A fitted model's guesses for known or invented materials:

[ML-r²SCAN+U] KFe₄(VO₄)₃ [P2₁, no. 4]: m_e* = 15.4 m_e